Estimates from a network trained on simulations for known or invented materials (not calculations):

## tetragonal BaCl2H2Sr (#99)
ML-r²SCAN+rVV10 results
hole mass (in the ab plane): 2.68 m_e

## La6PSe5 (C2/m)
ML-r2SCAN results
absorption of a small sphere in water (700 to 1350 nm): 27.3 μm²/μm³

## monoclinic BaNa2O4Pb (#10)
ML-r2SCAN results
r2SCAN gap without the coupling: 1.19 eV

## tetragonal Co3Ga4IrY2 (#115)
ML-r2SCAN results
states at Fermi level with spin-orbit coupling: 0.552 per eV per atom